ML-r2SCAN with HSE06 band edges predicts that a gallium/SiGe(001) Schottky junction (remark: this method failed a lab check) has an n-type barrier height of 0.81 eV.

ML-r2SCAN with HSE06 band edges predicts that a ScNi2/germanium(111) Schottky junction (remark: this method failed a lab check) has an n-type barrier height of 0.39 eV.

ML-r2SCAN with HSE06 band edges predicts that a WNi4/InGaP2(001) Schottky junction (remark: this method failed a lab check) has an n-type barrier height of 0.87 eV.

ML-r2SCAN with HSE06 band edges gives Ag3Sn on GaN(0001) (remark: this method failed a lab check) an n-type barrier height of 0.79 eV.

ML-r2SCAN with HSE06 band edges gives IrTe2 on Si(001) (remark: this method failed a lab check) an n-type barrier height of 0.58 eV.

ML-r2SCAN with HSE06 band edges predicts that a tin/gallium nitride (000-1) Schottky junction (remark: this method failed a lab check) has an n-type barrier height of 1.10 eV.

ML-r2SCAN with HSE06 band edges predicts that a niobium disilicide/zinc selenide (001) Schottky junction (remark: this method failed a lab check) has an n-type barrier height of 1.12 eV.

ML-r2SCAN with HSE06 band edges gives VIr3 on InAs(001) (remark: this method failed a lab check) an n-type barrier height of -0.27 eV.

ML-r2SCAN with HSE06 band edges predicts that a ScPt/O-terminated diamond(001) Schottky junction (remark: this method failed a lab check) has an n-type barrier height of 3.84 eV.

ML-r2SCAN with HSE06 band edges gives a platinum monogermanide/diamond(001) Schottky junction (remark: this method failed a lab check) an n-type barrier height of 4.65 eV.

ML-r2SCAN with HSE06 band edges gives YNi on Si(001) (remark: this method failed a lab check) an n-type barrier height of 0.25 eV.

ML-r2SCAN with HSE06 band edges gives PdPb2 on Si(110), with segregated Ti (remark: this method failed a lab check) an n-type barrier height of 0.52 eV.

ML-r2SCAN with HSE06 band edges predicts that a TaCr2/InGaAs2(001) Schottky junction (remark: this method failed a lab check) has an n-type barrier height of -0.01 eV.

ML-r2SCAN with HSE06 band edges gives a Nb3Os/aluminum nitride (000-1) Schottky junction (remark: this method failed a lab check) an n-type barrier height of 2.15 eV.

ML-r2SCAN with HSE06 band edges gives an YZn12/InAlP2(001) Schottky junction (remark: this method failed a lab check) an n-type barrier height of 0.95 eV.

ML-r2SCAN with HSE06 band edges predicts that Hf2Au on 4H-SiC(000-1) (remark: this method failed a lab check) has an n-type barrier height of 1.06 eV.

ML-r2SCAN with HSE06 band edges gives a VPd3/aluminum nitride (10-10) Schottky junction (remark: this method failed a lab check) an n-type barrier height of 2.88 eV.

ML-r2SCAN with HSE06 band edges gives an indium bismuthide/silicon(001) Schottky junction (remark: this method failed a lab check) an n-type barrier height of 0.61 eV.

ML-r2SCAN with HSE06 band edges predicts that a V3Pd/zinc oxide (000-1) Schottky junction (remark: this method failed a lab check) has an n-type barrier height of 0.19 eV.

ML-r2SCAN with HSE06 band edges predicts that a TaPd3/zinc selenide (001) Schottky junction (remark: this method failed a lab check) has an n-type barrier height of 1.22 eV.

ML-r2SCAN with HSE06 band edges gives a nickel diantimonide/zinc telluride (001) Schottky junction (remark: this method failed a lab check) an n-type barrier height of 1.45 eV.

ML-r2SCAN with HSE06 band edges gives a Mo3Ga/gallium nitride (000-1) Schottky junction (remark: this method failed a lab check) an n-type barrier height of 1.02 eV.

ML-r2SCAN with HSE06 band edges predicts that VNi3 on AlAs(001) (remark: this method failed a lab check) has an n-type barrier height of 0.97 eV.

ML-r2SCAN with HSE06 band edges gives a Rh3Se8/gallium nitride (0001) Schottky junction (remark: this method failed a lab check) an n-type barrier height of 0.27 eV.

ML-r2SCAN with HSE06 band edges gives a VPd3/gallium arsenide (001) Schottky junction (remark: this method failed a lab check) an n-type barrier height of 0.70 eV.

ML-r2SCAN with HSE06 band edges predicts that a Nb3Rh/silicon(001) Schottky junction, with B segregation (remark: this method failed a lab check) has an n-type barrier height of 0.43 eV.

ML-r2SCAN with HSE06 band edges gives a zirconium monosilicide/aluminum nitride (10-10) Schottky junction (remark: this method failed a lab check) an n-type barrier height of 2.47 eV.

ML-r2SCAN with HSE06 band edges predicts that a Ru2B3/3C-SiC(001) Schottky junction (remark: this method failed a lab check) has an n-type barrier height of 0.59 eV.

ML-r2SCAN with HSE06 band edges gives Cu3Se2 on Ge(001) (remark: this method failed a lab check) an n-type barrier height of 0.55 eV.

ML-r2SCAN with HSE06 band edges gives a ScZn12/4H-SiC(000-1) Schottky junction (remark: this method failed a lab check) an n-type barrier height of 2.45 eV.

ML-r2SCAN with HSE06 band edges predicts that a ZrCu5/SiGe(110) Schottky junction (remark: this method failed a lab check) has an n-type barrier height of 0.53 eV.

ML-r2SCAN with HSE06 band edges predicts that a TiPt3/SiGe(110) Schottky junction (remark: this method failed a lab check) has an n-type barrier height of 0.76 eV.